Estimates for ideal, clean interfaces

Sc4C3(100) with an YNi2(100) overlayer by ML-r2SCAN+rVV10 (remark: this method failed a lab check: work of separation) -> work of separation 3.2 J/m²
P3221 SiO2(01-11) on P42/mnm MgSb2O6(001) by ML-r2SCAN+rVV10 -> work of separation 2.2 J/m²